1. amorphous Si–As–Se–S (8 at.% Si, 46 at.% As, 30 at.% Se and 16 at.% S): an ML model of a learned potential density 3.7 g/cm³
2. B10 Hf9 N10 (R$\bar{3}$m, no. 166): ML-r2SCAN+D4 estimated band gap 0.0 eV
3. Mg2 Si1 Sn1 Sr2 (P$\bar{6}$m2, no. 187): ML-r²SCAN plasma frequency 1.2 eV
4. Y in Cu at 750 K: ML-r²SCAN free energy of segregation to grain boundaries -1.4 eV
5. Ag2 Be1 O4 Si1 (I$\bar{4}$, no. 82), at a temperature of 300 K: ML-r2SCAN+rVV10 isotopically pure lattice thermal conductivity 2.4 W/(m K)
6. amorphous Ti0.9Sm0.1O1.19N0.51 on InGaAs2: ML-r2SCAN with hybrid band edges (remark: a learned potential made the glass; this method failed a lab check; 4f levels left out) electron barrier 1.1 eV
7. Cs4 Mg1 S2 Se1(100) (P2$_1$, no. 4): ML-r²SCAN ionization energy 2.6 eV
8. Sc2Pd4Al3 (Cmce): ML-r²SCAN plasma frequency 3.2 eV
9. Hf(0001) in contact with SrF$_2$(111): ML-r2SCAN+rVV10 with HSE06 band edges electron barrier 2.2 eV
10. β-(In$_x$Ga$_{1-x}$)$_2$O$_3$ (x = 0.25)/β-Al$_{0.75}$In$_{0.5}$Ga$_{0.75}$O$_3$ heterostructure, (001) orientation, at the in-plane lattice constant of β-Ga$_2$O$_3$: an ML model of a dielectric-dependent hybrid + spin-orbit coupling (remark: this method failed a lab check) electron barrier from the first layer into the second 0.4 eV
11. yttrium trifluoride (Pnma, no. 62), $\mathrm{Mg_{Y}}$: ML-HSE (remark: further charges may be stable) transition level above valence band (0/-1) 1.5 eV
12. Pd11VO24 (Pmm2): ML-r2SCAN+U electron effective mass 1.7 electron masses
13. monolayer HfS2 on RuAl(110): ML-r2SCAN+rVV10 unrelaxed work of separation 1.6 J/m²
14. cubic NiAl(110)/tetragonal SnO$_2$(101) interface, lattice match 2: ML-r2SCAN+rVV10 with HSE06 band edges (remark: this method failed a lab check) electron barrier -0.2 eV
15. amorphous In–Sb–Te–S (9 at.% In, 3 at.% Sb, 86 at.% Te and 2 at.% S): ML-r2SCAN+D3 (remark: a learned potential made the glass) formation energy 0.0 eV/atom
16. Cs3 Rb3 S8 V2 (P222$_1$, no. 17): ML-r²SCAN formation energy -1.4 eV per atom